Surrogate-model predictions

[surrogate r2SCAN+rVV10] Ce(001) on top of ZrN(110) (remark: this method has passed no lab check, and failed one on pairs that react): ideal work of separation = 2.86 J m⁻²
[surrogate r2SCAN+rVV10] F-43m CdSe(110) on P42/nmc ZrO2(100): ideal work of separation = 0.71 J m⁻²
[surrogate r2SCAN+rVV10] CuAu(110) [P4/mmm] on FeNi3(110) [Pm-3m]: ideal work of separation = 3.27 J m⁻²
[surrogate r2SCAN+rVV10] Cu3Au(100) [Pm-3m] on FeRh(110) [Pm-3m]: ideal work of separation = 3.55 J m⁻²
[surrogate r2SCAN+rVV10] YB6(110) [Pm-3m] on CaSnO3(10-14) [R-3] (remark: this method failed a lab check: work of separation): ideal work of separation = 2.64 J m⁻²
[surrogate r2SCAN+rVV10] Bi4O7(010) [P-1] on La2O2S(0001) [P-3m1]: ideal work of separation = 0.63 J m⁻²
[surrogate r2SCAN+rVV10] Au(001) on top of SrMoO4(001) (remark: this method failed a lab check: a work of adhesion's change between two substrates): ideal work of separation = 0.55 J m⁻²
[surrogate r2SCAN+rVV10] Rh(110) [Fm-3m] on BaTiO3(010) [Amm2] (remark: this method failed a lab check: work of separation): ideal work of separation = 1.44 J m⁻²
[surrogate r2SCAN+rVV10] R3c BiFeO3(11-20) on R-3 CaSnO3(10-14): ideal work of separation = 1.87 J m⁻²
[surrogate r2SCAN+rVV10] Fd-3m MgCu2(100) on I4/mcm W5Si3(100): ideal work of separation = 3.34 J m⁻²
[surrogate r2SCAN+rVV10] F-43m NiMnSb(100) on Fm-3m Co(111): ideal work of separation = 3.61 J m⁻²
[surrogate r2SCAN+rVV10] OsAl2(101) [I4/mmm] on Rh2S3(010) [Pbcn]: ideal work of separation = 2.68 J m⁻²
[surrogate r2SCAN+rVV10] Ti(0001) [P63/mmc] on NbN(10-11) [P-6m2]: ideal work of separation = 4.24 J m⁻²
[surrogate r2SCAN+rVV10] LiTl(110) [Pm-3m] on MgS(100) [Fm-3m] (remark: this method failed a lab check: work of separation): ideal work of separation = 0.51 J m⁻²
[surrogate r2SCAN+rVV10] Ce(001) on top of MgF2(100) (remark: this method failed a lab check: a work of adhesion's change between two substrates): ideal work of separation = 0.59 J m⁻²
[surrogate r2SCAN+rVV10] Co2AlSi2(01-11) [P-3m1] on NaLuS2(10-14) [R-3m] (remark: this method failed a lab check: work of separation): ideal work of separation = 0.83 J m⁻²
[surrogate r2SCAN+rVV10] AlAs(100) [F-43m] on BaWO4(001) [I41/a]: ideal work of separation = 1.24 J m⁻²
[surrogate r2SCAN+rVV10] Cr5B3(112) [I4/mcm] on ScGe(001) [Cmcm]: ideal work of separation = 3.22 J m⁻²
[surrogate r2SCAN+rVV10] Pm-3m LaCd(110) on P42/nmc ZrO2(100) (remark: this method failed a lab check: work of separation): ideal work of separation = 1.38 J m⁻²
[surrogate r2SCAN+rVV10] P63/mmc Ru(10-10) on Pnma Ni3B(010): ideal work of separation = 5.85 J m⁻²
[surrogate r2SCAN+rVV10] BaPd(010) [Cmcm] on NiSb2(010) [Pnnm]: ideal work of separation = 1.43 J m⁻²
[surrogate r2SCAN+rVV10] Ir3Si4(100) [Pnma] on Ir3Si(001) [I4/mcm]: ideal work of separation = 4.65 J m⁻²
[surrogate r2SCAN+rVV10] CrSi2(10-10) [P6222] on RbHoSe2(10-14) [R-3m]: ideal work of separation = 1.25 J m⁻²
[surrogate r2SCAN+rVV10] YbHg(110) [Pm-3m] on CuAu3(100) [Pm-3m]: ideal work of separation = 2.65 J m⁻²
[surrogate r2SCAN+rVV10] Ir(100) [Fm-3m] on TaGe2(10-10) [P6222]: ideal work of separation = 4.74 J m⁻²
[surrogate r2SCAN+rVV10] FeNi(001) [P4/mmm] on MgSb2O6(001) [P42/mnm] (remark: this method failed a lab check: work of separation): ideal work of separation = 3.95 J m⁻²
[surrogate r2SCAN+rVV10] Cr(110) on top of GaN(11−20) (remark: this method failed its lab check): ideal work of separation = 2.93 J m⁻²
[surrogate r2SCAN+rVV10] YB6(111) [Pm-3m] on Ag2SO4(001) [Fddd] (remark: this method failed a lab check: work of separation): ideal work of separation = 1.57 J m⁻²
[surrogate r2SCAN+rVV10] In6S7(100) [P21/m] on SiGe(110) [F-43m]: ideal work of separation = 1.59 J m⁻²
[surrogate r2SCAN+rVV10] CuAu(101) on top of Nb2C(01−12) (remark: this method has passed no lab check, and failed one on pairs that react): ideal work of separation = 3.07 J m⁻²
[surrogate r2SCAN+rVV10] P63/mmc Nb4AlC3(0001) on Pnma CaSnO3(100) (remark: this method failed a lab check: work of separation): ideal work of separation = 3.38 J m⁻²
[surrogate r2SCAN+rVV10] CuI(110) [F-43m] on MgAl2O4(110) [Fd-3m]: ideal work of separation = 0.65 J m⁻²